formula, symmetry, case, method, frequency at 50% cumulative lattice thermal conductivity [cm^-1]
P₄Si₃, P4̄3m, at 300 kelvin, ML-DFT (r2SCAN), 100
MgNiO₃, R3̄, at 300 kelvin, ML-r2SCAN+U, 116
Li₃Mg₃NaS₅, R3m, at 300 kelvin, ML-DFT (r2SCAN), 109
Ba3TlSe4Br, I4/mcm, at 300 K, ML-r2SCAN+rVV10, 31
InWN3, P21/m, at 300 K, ML-DFT (r2SCAN), 54
Cu₅S₆Sr₂Y, C2/m, at 300 kelvin, ML-DFT (r2SCAN), 40
Fe₂Ga₆Ge₅O₂₄Ru₃, P1̄, at 300 kelvin, ML-r2SCAN+U, 67
CrF₇Sn, P4/mbm, at 300 kelvin, ML-r2SCAN+U, 57
YGe2MoWN7, C2/c, at 300 K, ML-DFT (r2SCAN), 70
C₃DyNa₃O₉, Ama2, at 300 kelvin, ML-DFT (r2SCAN), 48
BiFe₂O₈Sb, Imm2, at 300 kelvin, ML-r2SCAN+U, 73
Se₆Sn₂Zr, P3m1, at 300 kelvin, ML-r2SCAN+rVV10, 37
AlLiO₇P₂, C2, at 300 kelvin, ML-DFT (r2SCAN), 99
BiCo2InO6, R3, at 300 K, ML-r2SCAN+U, 51
O₄RbVZn, P2₁2₁2₁, at 300 kelvin, ML-DFT (r2SCAN), 39
La₃Pa₄Se₁₆Y, C2/m, at 300 kelvin, ML-r2SCAN+rVV10, 36